Estimates for ideal, clean interfaces

Within ML-r2SCAN+rVV10, the TiIr₃(111)/Nb₂AlC(0001) interface is found to have a work of separation per unit area of 5.9 J/m^2.
the RuAl(100)/Al(100) interface was studied in ML-r2SCAN+rVV10, where its work of separation per unit area equals 5.7 J/m^2.
the Ca(110)/SrGa₄O₇(110) interface was studied in ML-r2SCAN+rVV10 (remark: this method failed a lab check: work of separation), where its work of separation per unit area equals 2.3 J/m^2.
Within ML-r2SCAN+rVV10, Tl(0001) on NbC(001) (remark: this method has passed no lab check, and failed one on pairs that react) is found to have an interface separation energy of 1 J/m^2.
Within ML-r2SCAN+rVV10, the NbIr(100)/TaO₂(110) interface is found to have a work of separation per unit area of 2.5 J/m^2.
Fm-3m Ni(100) on I-42d AgAlTe2(110) was studied in ML-r2SCAN+rVV10 (remark: this method failed a lab check: work of separation), where its work of separation per unit area equals 2 J/m^2.
Within ML-r2SCAN+rVV10, the Ir₃Ge₇(100)/CsF(100) interface (remark: this method failed a lab check: work of separation) is found to have a work of separation per unit area of 0.5 J/m^2.
Within ML-r2SCAN+rVV10, F-43m DyNiSb(100) on Pm-3m CsBr(110) is found to have a work of separation per unit area of 0.7 J/m^2.
Within ML-r2SCAN+rVV10, the ScPt₃(100)/Cu₂ZnSnSe₄(100) interface (remark: this method failed a lab check: work of separation) is found to have a work of separation per unit area of 2.4 J/m^2.
Within ML-r2SCAN+rVV10, the Co₂FeSi(110)/Sr₃SnO(100) interface is found to have a work of separation per unit area of 2.1 J/m^2.
the Ni₃Sn₄(20-1)/Ir₃Si₄(100) interface was studied in ML-r2SCAN+rVV10, where its work of separation per unit area equals 2.5 J/m^2.
the CoSn₂(100)/TiSi₂(010) (Fddd) interface was studied in ML-r2SCAN+rVV10, where its work of separation per unit area equals 2.2 J/m^2.